Machine-learning estimates.

ML-r²SCAN+rVV10 predicts that Bi5Ta5S (C2/m) has a Drude plasma frequency of 2.8 eV. ML-r²SCAN gives dilute-limit Pt incorporation in Mn (Pm-3n) a solution enthalpy referenced to the pure solute element of -1.4 eV. an ML model of a dielectric-dependent hybrid with spin–orbit coupling gives Y0.5Bi0.5ScO3/Ba0.5Pb0.5TiO3 on BaSn0.25Ti0.75O3(001) (remark: this method failed a lab check) an electron barrier from the first layer into the second layer of -1.7 eV. ML-r²SCAN predicts that Hf3AgPtAuZn3 (P-6) has an E_form of -0.5 eV atom⁻¹. ML-r²SCAN+rVV10 with HSE06 band edges predicts that magnesium tungstate (−111) covered by magnesium(0001) has an n-type Schottky barrier height of 0.4 eV. ML-r²SCAN with HSE06 band edges gives NbPt2 on diamond(110) (remark: this method failed a lab check) an n-type Schottky barrier height of 4.3 eV. ML-r²SCAN gives LaSiTiON glass (25.4 at.% La, 13.5 at.% Si, 2.1 at.% Ti, 38.3 at.% O and 20.6 at.% N) (remark: a learned potential made the glass) an estimated Eg (with band tails) of 2.8 eV. ML-r²SCAN with HSE06 band edges predicts that a F-for-O substitution in ScVO4 (Cmcm) (remark: further charges may be stable) has an ε(+/0) − Ev of 3.3 eV.